monoclinic BaPd$_2$Pt$_2$ in No. 12 | ML-r²SCAN | lowest plasma frequency: 2.41 eV
orthorhombic Sr$_2$Mg$_5$Sn$_3$C$_2$ in No. 65 | ML-r²SCAN | interband ε2 (1.5 eV): 14.2
triclinic Ge$_{12}$H$_8$S$_8$ in No. 2 | ML-r2SCAN+rVV10 shifted to the HSE06 gap | refractive index at long wavelengths: 2.70
trigonal LaAu$_3$Ga$_2$ in No. 143 | ML-r²SCAN | reflectance (450 nm): 54.8 %